ML-r²SCAN with HSE06's shift gives melt-quenched amorphous Se36As33Ge24Te7 (remark: a learned potential made the glass; this method failed a lab check) an estimated Eg (Tauc) of 1.06 eV. ML-DFT-r2SCAN predicts that CaIr on amorphous Al2O3 (remark: a learned potential made the glass) has a work of separation W_sep without relaxation of 2.16 J m-2. ML-DFT-HSE06 gives HfTi3O8 (C222) an ion-clamped dielectric constant of 4.83. ML-r²SCAN+rVV10 with HSE06 band edges predicts that Mg2NF (001)/InP (110) has a hole barrier from Mg2NF into InP of -0.64 eV. ML-r²SCAN+rVV10 predicts that K (110) on a NbB (111) substrate (remark: this method failed a lab check) has an interfacial cleavage energy of 1.03 J m-2. ML-r²SCAN with HSE06 band edges predicts that magnesium on the yttrium site (Mg_Y) in SrY2Si3O10 (P-1) (remark: further charges may be stable) has a transition level ε(-1/0) measured from the VBM of 1.75 eV. an ML model of a dielectric-dependent hybrid + SOC predicts that the junction between Ba0.5Sr0.5HfO3 and YInO3, strained to Ba0.5Pb0.5Zr0.25Sn0.75O3 (001) (remark: this method failed a lab check) has an electron barrier from Ba0.5Sr0.5HfO3 into YInO3 of -0.86 eV. ML-HSE06 + SOC predicts that the junction between AlGaAs (Al content 12.5%) and Hg0.0625Zn0.9375Se0.9375Te0.0625, strained to GaAs (001) (remark: this method failed a lab check) has a hole barrier from Al0.125Ga0.875As into Hg0.0625Zn0.9375Se0.9375Te0.0625 of 0.60 eV. ML-r²SCAN with HSE06's shift gives melt-quenched amorphous Se76Si13Hf11 (remark: a learned potential made the glass; this method failed a lab check) an estimated Eg (Tauc) of 1.79 eV. ML-DFT-r2SCAN gives NbRuPtZn (I-4m2) an estimated band-gap energy of 0.00 eV. ML-r²SCAN+rVV10 gives Rb3Ag3Sb2 (R-3m) an isotopically pure average lattice thermal conductivity at 300 K (r2SCAN, BTE) of 0.60 W/mK. ML-DFT-r2SCAN gives a dilute Co solute in Cu (Fm-3m) a dissolution energy from the elemental solute of 0.53 eV. ML-DFT-HSE06 gives the (21-1) surface of SrCa6ScInO10 (P-1) (from the bulk band edges) a valence band maximum below the vacuum level of 5.21 eV. ML-r²SCAN+rVV10 gives melt-quenched amorphous BaO-Al2O3 (molar ratio 93:7) (remark: a learned potential made the glass) a formation energy relative to the pure elements of -2.89 eV/atom. ML-DFT-r2SCAN predicts that Ra4CeTiO8 (Cmmm) has a formation enthalpy of -3.14 eV/atom. ML-r²SCAN+rVV10 gives amorphous Bi20Se32P48 (remark: a learned potential made the glass) a density of 4.64 g cm⁻³.